According to ML-r2SCAN with HSE06's shift, hafnium lanthanum niobium barium oxide glass (La/(Hf+La+Nb+Ba) = 0.32, Nb/(Hf+La+Nb+Ba) = 0.2, Ba/(Hf+La+Nb+Ba) = 0.13) (remark: a learned potential made the glass; this method failed a lab check) has an estimated Tauc gap of 4.8 eV.